Estimated by a model fitted to DFT

- tetragonal MoSi₂(101)/cubic YPt₃(100) stack: surrogate r2SCAN+rVV10 interfacial work of separation 4.5 J/m2